Al4Cu7Gd2Zn (Immm), Cu–Al antisite pair, charge: 0; ML-r2SCAN meta-GGA; total energy change on exchanging the positions of two nearby atoms 0.38 eV
Cr14MoW (P4/mmm), Mo–Cr antisite pair, charge: 0; ML-r2SCAN meta-GGA; total energy change on exchanging the positions of two nearby atoms -0.14 eV
BaCuO3 (C2/m), Ba and Cu on each other's sites, charge: 0; ML-r2SCAN meta-GGA; total energy change on exchanging the positions of two nearby atoms 4.08 eV
Pt5Te3 (Ibam), Pt–Te antisite pair, charge: 0; ML-r2SCAN meta-GGA; total energy change on exchanging the positions of two nearby atoms 2.06 eV